Machine-learning estimates, not calculations

- film of rhombohedral KErS2 (10-11) on orthorhombic Sb2S3 (101): ML-predicted r2SCAN+rVV10 work of separation 0.55 J m-2
- AgMg (110) coating on MoO3 (100): ML-predicted r2SCAN+rVV10 (remark: this method failed a lab check: a work of adhesion's change between two substrates) work of separation 2.13 J m-2
- film of hexagonal BaNiO3 (10-10) on orthorhombic LiC (011): ML-predicted r2SCAN+rVV10 work of separation 0.6 J m-2
- film of α-Al (100) on cubic ScPt (111): ML-predicted r2SCAN+rVV10 work of separation 3.04 J m-2
- film of hexagonal GaS (0001) on antifluorite K2S (111): ML-predicted r2SCAN+rVV10 work of separation 0.21 J m-2
- P63/mmc Ta4AlC3(0001) on F-43m GaAs(110): ML-predicted r2SCAN+rVV10 (remark: this method failed a lab check: work of separation) work of separation 2.81 J m-2
- Pm-3m TmAu(100) on I4/mcm CuAl2(211): ML-predicted r2SCAN+rVV10 work of separation 2.82 J m-2
- Pm-3m ZrRu(111) on P-3m1 MgI2(01-11): ML-predicted r2SCAN+rVV10 (remark: this method failed a lab check: work of separation) work of separation 1.55 J m-2
- film of tetragonal Mo5Si3 (110) on cubic PtAl (110): ML-predicted r2SCAN+rVV10 work of separation 4.04 J m-2
- film of hexagonal Ru (0001) on rhombohedral CaSnF6 (01-12): ML-predicted r2SCAN+rVV10 (remark: this method failed a lab check: work of separation) work of separation 0.58 J m-2
- Pd (001) coating on MoSi2 (110): ML-predicted r2SCAN+rVV10 (remark: this method has passed no lab check, and failed one on pairs that react) work of separation 4.25 J m-2
- film of antiperovskite Ti3AlC (100) on tetragonal Cu2ZnSnSe4 (100): ML-predicted r2SCAN+rVV10 (remark: this method failed a lab check: work of separation) work of separation 2.58 J m-2
- film of cubic RbI (110) on orthorhombic K2PtS2 (001): ML-predicted r2SCAN+rVV10 work of separation 0.44 J m-2
- Fm-3m ThSe(100) on Pnma Pt2Ge3(100): ML-predicted r2SCAN+rVV10 work of separation 2.08 J m-2
- film of cubic Rb2TeCl6 (100) on CaFe2O4-type SrY2O4 (001): ML-predicted r2SCAN+rVV10 work of separation 0.42 J m-2
- film of monoclinic NbTe2 (20-1) on cubic Ir (111): ML-predicted r2SCAN+rVV10 work of separation 1.67 J m-2
- film of orthorhombic WP2 (010) on orthorhombic Ta5B6 (010): ML-predicted r2SCAN+rVV10 work of separation 2.82 J m-2
- film of low-BaSi2O5 (100) on antifluorite Na2O (111): ML-predicted r2SCAN+rVV10 work of separation 0.59 J m-2
- Pnma GeS(100) on I-42d CuInTe2(001): ML-predicted r2SCAN+rVV10 work of separation 0.26 J m-2
- film of cubic LaMg (100) on face-centered cubic Pt (100): ML-predicted r2SCAN+rVV10 work of separation 4.78 J m-2
- film of orthorhombic Sb2Se3 (100) on orthorhombic LaScO3 (100): ML-predicted r2SCAN+rVV10 work of separation 0.59 J m-2
- Cmcm TiSi2(010) on R-3c AlF3(01-12): ML-predicted r2SCAN+rVV10 (remark: this method failed a lab check: work of separation) work of separation 0.83 J m-2
- film of cubic ScPd3 (110) on orthorhombic Sb2S3 (100): ML-predicted r2SCAN+rVV10 (remark: this method failed a lab check: work of separation) work of separation 1.56 J m-2
- Pm-3m LaMg(110) on R-3m ScAlCO(01-12): ML-predicted r2SCAN+rVV10 (remark: this method failed a lab check: work of separation) work of separation 1.5 J m-2